## tin monoxide monolayer/tantalum carbide (100)
ML-r²SCAN+rVV10 with HSE06 band edges results
remark: this method failed a lab check
barrier height Φ_Bn: 1.30 eV

## rhodium(111) on top of corundum-structured alumina(0001)
ML-r²SCAN+rVV10 results
remark: this method failed a lab check
work of separation (WoS): 1.30 J/m2

## osmium(0001) on top of magnesium aluminate (001)
ML-r²SCAN+rVV10 results
remark: this method failed a lab check
work of separation (WoS): 0.87 J/m2

## Pd3Ta2Se8 in No. 55, nitrogen at the selenium position (N_Se)
ML-hybrid DFT (HSE06) results
remark: further charges may be stable
(0/−) defect level above the top of the valence band: 0.47 eV

## Zn3P2S8 in No. 164, zinc-on-sulfur antisite defect (Zn_S)
ML-DD-RSH-CAM results
remark: further charges may be stable
(+/0) defect level above the top of the valence band: 1.92 eV

## WCu2S4 in No. 121, interstitial hydrogen atom (H_i)
ML-hybrid DFT (HSE06) results
remark: further charges may be stable
(0/−) defect level above the top of the valence band: 2.10 eV

## Au6Pd5CuIn6Ca4 in No. 160
ML-DFT (r2SCAN) results
Drude plasma energy ħΩ_p: 5.17 eV

## ZnB2TeSe3 in P1
ML-r²SCAN+rVV10 results
hole effective mass m_p*: 0.56 m₀

## Ni6Mn7 in No. 166, neutral nickel vacancy (V_Ni), Ni-rich
ML-DFT (r2SCAN) results
E_f: 1.62 eV

## WPd2O6 in No. 150
ML-DFT (r2SCAN) results
compression modulus: 161 GPa

## Fe6PtSr7F34 in No. 12
ML-r²SCAN+U results
estimated band gap: 1.78 eV

## Ba3N2 in No. 71, (001)-oriented surface
an ML model of the study of adsorption in HSE06+D4 (starting from r²SCAN's structures) results
oxygen adsorption energy E_ads at the HSE06-D4 level: -0.65 eV

## ZnCu4Au in No. 216
ML-DFT (r2SCAN) results
Drude plasma energy ħΩ_p: 7.12 eV

## Nb6C5/3C-SiC(001)
ML-r²SCAN with HSE06 band edges results
remark: this method failed a lab check
barrier height Φ_Bn: 0.32 eV

## K0.5Ag0.5NbO3/CaTiO3 on CaTiO3(001)
an ML model of a dielectric-dependent hybrid + SOC results
remark: this method failed a lab check
conduction-band offset (second layer minus the first layer): 0.85 eV

## K2PbCuN6O12 in No. 69, potassium vacancy (V_K)
ML-r²SCAN with HSE06 band edges results
remark: further charges may be stable
(0/−) defect level above the top of the valence band: 0.74 eV

## Re3Ru/a-HfO2 interface
ML-DFT (r2SCAN) results
remark: a learned potential made the glass
ideal work of separation with unrelaxed surfaces: 2.41 J/m2

## Cd3Te2Se in No. 9, iridium at the cadmium position (Ir_Cd)
ML-r²SCAN+rVV10 with HSE06 band edges results
remark: further charges may be stable
(0/−) defect level above the top of the valence band: 1.23 eV

## Ba12Sr4Hf20MnCr3 in Pm
ML-DFT (r2SCAN) results
estimated band gap: 0.00 eV

## RhNbZn2 in No. 225
ML-DFT (r2SCAN) results
shear modulus of elasticity: 43.3 GPa

## germanium dioxide (10-10) [P3121] on top of zinc oxide (11-20) [P63mc], lattice match 2
ML-r²SCAN+rVV10 with HSE06 band edges results
valence-band offset (film minus the substrate): -1.50 eV

## Ge0.38Si0.13Te0.38S0.11 glass
ML-r²SCAN+D3 results
remark: a learned potential made the glass
estimated band gap excluding tail states: 1.17 eV

## Pt3Sn(111) on top of calcium tungstate (112)
ML-r²SCAN+rVV10 results
remark: this method failed a lab check
work of separation (WoS): 0.60 J/m2

## CrAl3O6 in No. 155, migration of the chromium vacancy, ion charge: 2, path: the easiest
ML-r²SCAN+U on a learned potential's paths results
migration barrier: 3.58 eV